These calculated values have been blurred a little, so none is exact

approximate r2SCAN run on 4H-SiC, -1 state of P_int finished: rate-limiting migration barrier (within the (0 0 1) plane) = 0.93 eV